Surrogate-model predictions

R-3 Pd20Te7(01-12) on C2/m HgCdO2(11-1) by ML-estimated r²SCAN+rVV10 (remark: this method failed a lab check: work of separation) → work of separation 1 J m⁻²
Fm-3m HgPo(110) on Fm-3m Au(110) by ML-estimated r²SCAN+rVV10 → work of separation 1.6 J m⁻²
Fd-3m HfW2(110) on F-43m SiC(110) by ML-estimated r²SCAN+rVV10 (remark: this method failed a lab check: work of separation) → work of separation 4.8 J m⁻²
ThRh3(111) on top of Bi2GeTe4(0001) by ML-estimated r²SCAN+rVV10 (remark: this method failed a lab check: work of separation) → work of separation 1.8 J m⁻²
Mo(110) on top of Xe(110) by ML-estimated r²SCAN+rVV10 (remark: this method failed a lab check: work of separation) → work of separation 0.3 J m⁻²
CaMg2Sb2(0001) on top of Na2Se(111) by ML-estimated r²SCAN+rVV10 → work of separation 0.9 J m⁻²
SiO2(110) (I-42d) on top of K2HgO2(110) by ML-estimated r²SCAN+rVV10 → work of separation 1.3 J m⁻²
NbIr(100) on top of Bi2O2Se(103) by ML-estimated r²SCAN+rVV10 (remark: this method failed a lab check: work of separation) → work of separation 2.7 J m⁻²
TaS2(0001) on top of ZrMo2O8(20-1) by ML-estimated r²SCAN+rVV10 (remark: this method failed a lab check: work of separation) → work of separation 0.2 J m⁻²
Ta2Si(101) on top of LiC(101) by ML-estimated r²SCAN+rVV10 (remark: this method failed a lab check: work of separation) → work of separation 1.8 J m⁻²
Ta3Al2C(110) on top of Pd3Sn(110) by ML-estimated r²SCAN+rVV10 → work of separation 4.7 J m⁻²
CuAl(001) on top of Ti3AlN(111) by ML-estimated r²SCAN+rVV10 → work of separation 3.3 J m⁻²
C2/m TiO(20-1) on Pnma LaAsTe(101) by ML-estimated r²SCAN+rVV10 (remark: this method failed a lab check: work of separation) → work of separation 1.4 J m⁻²
BaZnOS(001) on top of Dy2O2Te(101) by ML-estimated r²SCAN+rVV10 → work of separation 0.8 J m⁻²
P-3m1 Ni2In3(0001) on P63mc CdSe(0001)A by ML-estimated r²SCAN+rVV10 (remark: this method failed a lab check: work of separation) → work of separation 1.5 J m⁻²
P63/mmc Ti3SiC2(0001) on Pm-3m NdZn(111) by ML-estimated r²SCAN+rVV10 → work of separation 3.5 J m⁻²
P63/mmc Ti3Al(10-10) on F-43m InAs(110) by ML-estimated r²SCAN+rVV10 (remark: this method failed a lab check: work of separation) → work of separation 2.3 J m⁻²
Ta5Si3(101) on top of PtCoO2(0001) by ML-estimated r²SCAN+rVV10 → work of separation 6.5 J m⁻²
C2/c Cu6Sn5(001) on Pm-3m HoTl(110) by ML-estimated r²SCAN+rVV10 → work of separation 2.2 J m⁻²
B6P(0001) on top of CaZnF4(101) by ML-estimated r²SCAN+rVV10 → work of separation 2.5 J m⁻²
LaCuOSe(100) on top of rhombohedral BaTiO3(11-20) by ML-estimated r²SCAN+rVV10 → work of separation 1.1 J m⁻²
Ir4Si5(10-1) on top of hexagonal C(0001) by ML-estimated r²SCAN+rVV10 → work of separation 0.4 J m⁻²
Pt3Ge(101) on top of YOF(0001) by ML-estimated r²SCAN+rVV10 (remark: this method failed a lab check: work of separation) → work of separation 0.4 J m⁻²
fcc Co(111) on top of Ag(100) by ML-estimated r²SCAN+rVV10 → work of separation 2.8 J m⁻²